Calculated results with some random noise added

Within approximate HSE06, Cl on O's site next to La on Al's site in corundum (Al2O3) (remark: Cl_O–La_Al(-1) has rearranged away from the named sites; the host may rearrange around Cl_O–La_Al(-1)) is found to have a ε(+1/-1) referenced to the valence band edge of 7.98 eV.
Within approximate HSE06, substitutional silicon on the hafnium sublattice beside a nitrogen atom occupying an oxygen site in hafnon, HfSiO4 is found to have a position of the +3/+1 level above the VBM of 2 eV.
Within approximate HSE06, Al on Hf's site next to Al on Hf's site in o-HfO2 (Pca21) (remark: the host may rearrange around Al_Hf–Al_Hf(0)) is found to have a 0/-2 level relative to the VBM of 1.8 eV.
Within approximate HSE06, the V_O defect as a nearest neighbour of the Zr_Y substitutional defect in bixbyite Y2O3 is found to have a (-1/-2) level measured from the valence band maximum of 5.79 eV.
Within approximate HSE06, a Ge vacancy beside a Bi atom occupying a Ge site in Ge-I is found to have a transition level above valence band (0/-1) of 0.56 eV.
The 1NN complex of the Li-on-Zn substitution with F at a site normally held by O in crystalline InGaZnO4, with Ga and Zn ordered in rows was studied in approximate HSE06, where its energy of the +1/0 transition above the valence band top equals 0.23 eV.
The F_C-Ge_Si complex in 4H-SiC was studied in approximate HSE06, where its thermodynamic +1/0 level above the valence band equals 2.7 eV.
Within approximate HSE06, a single Ca atom replacing Ga as a nearest neighbour of a vacancy on the Ga sublattice in wurtzite GaN (remark: Ca_Ga–v_Ga(-4) may not be converged; Ca_Ga–v_Ga can rearrange into a lower defect) is found to have a thermodynamic -3/-4 level above the valence band of 2.5 eV.
A vacancy of N next to interstitial H in bulk hexagonal BN was studied in approximate HSE06, where its transition level for +2/0 relative to the VBM equals 1.43 eV.
Within approximate HSE06, a H_i interstitial beside the O vacancy in β-Ga2O3 (remark: the atom fills the vacancy) is found to have an energy of the +3/+1 transition above the valence band top of 2.01 eV.
Within approximate HSE06, Mg substituting for Si in alpha-quartz SiO2 (remark: the host may rearrange around Mg_Si(0)) is found to have a 0/-1 ionization level above the VBM of 1.92 eV.
Ba on Zr's site in monoclinic ZrO2 was studied in approximate HSE06 (remark: the host may rearrange around Ba_Zr(0)), where its 0/-2 charge-state transition energy above the VBM equals 1.75 eV.
Within approximate HSE06, an extra N atom between lattice sites paired with interstitial N at nearest-neighbour distance in wurtzite AlN is found to have a E(+1/0) − E_VBM of 2.88 eV.
Within approximate HSE06, a complex of a Sc_Mg substitution and Ti replacing a Mg atom in B1 MgO is found to have a thermodynamic charge transition level (+2/+1) from the valence band of 4.35 eV.
Al substituting for La and one Ge atom in place of a host La atom side by side in hexagonal La2O3 (P-3m1) was studied in approximate HSE06, where its (-1/-3) level measured from the valence band maximum equals 4.19 eV.
Within approximate HSE06, the Cl_Se-H_i complex in bulk 2H-WSe2 is found to have a ε(+2/+1) − E_V of 0.97 eV.